Rough figures, taken from calculations and perturbed at random.

Q: What is the approximate r2SCAN VBO (Ge − Si) for the interface of Ge on Si(110)? A: about 0.9 eV.
For the VBO (GaP − Si) of the GaP/Si(001) interface, approximate r2SCAN yields -0.7 eV.
The VBO (In₀.₅Al₀.₅As − In₀.₅Ga₀.₅As) for the interface of In₀.₅Al₀.₅As grown on (001) In₀.₅Ga₀.₅As, according to approximate r2SCAN, is -0.1 eV.
For a system consisting of the interface of In₀.₅Al₀.₅As grown on (001) InP, the approximate r2SCAN VBO (In₀.₅Al₀.₅As − InP) is 0.1 eV.
The short answer is that the approximate HSE06 VBO (In₀.₅Ga₀.₅P − GaAs) for the interface of In0.5Ga0.5P on GaAs(001) is about -0.42 eV.
[approximate HSE06] The VBO (In₀.₂₅Ga₀.₇₅N − GaN) for the interface of In₀.₂₅Ga₀.₇₅N grown on (0001) GaN is 0.06 eV.
Within approximate r2SCAN, the VBO (In₀.₅Ga₀.₅P − GaAs) for the interface of In₀.₅Ga₀.₅P grown on (001) GaAs comes to about -0.4 eV.
For the interface of In₀.₅Ga₀.₅As grown on (001) InP, approximate r2SCAN gives the VBO (In₀.₅Ga₀.₅As − InP) as about 0.45 eV.
In approximate HSE06, the VBO (Si₀.₅Ge₀.₅ − Si) associated with the Si₀.₅Ge₀.₅/Si(110) interface (remark: the alloy is an ordered stand-in) is about 0.6 eV.
For reference, the approximate r2SCAN VBO (In₀.₅Al₀.₅As − In₀.₅Ga₀.₅As) for the interface of In₀.₅Al₀.₅As grown on (001) In₀.₅Ga₀.₅As is -0.17 eV.
For a system consisting of the interface of In₀.₅Al₀.₅As grown on (001) InP, the approximate HSE06 VBO (In₀.₅Al₀.₅As − InP) is about 0.3 eV.
Here the VBO (Si − Si₀.₇₅Ge₀.₂₅) for the interface of Si on Si0.75Ge0.25(001) (remark: the alloy is an ordered stand-in) is given by approximate r2SCAN as -0.12 eV.
What does approximate HSE06 give for the VBO (Al₀.₂₅Ga₀.₇₅As − GaAs) of the interface of Al₀.₂₅Ga₀.₇₅As grown on (001) GaAs? -0.16 eV.
For a system consisting of the interface of Ge on Si(111), the approximate r2SCAN VBO (Ge − Si) is about 0.81 eV.
The approximate r2SCAN result for the VBO (Ge − Si) of the Ge/Si(111) interface is 0.9 eV.
Evaluating the VBO (In₀.₅Al₀.₅As − InP) for the interface of In0.5Al0.5As on InP(001) with approximate HSE06 gives 0.3 eV.
[approximate HSE06] The VBO (Si₀.₅Ge₀.₅ − Si) for the interface of Si0.5Ge0.5 on Si(111) (remark: the alloy is an ordered stand-in) is 0.5 eV.
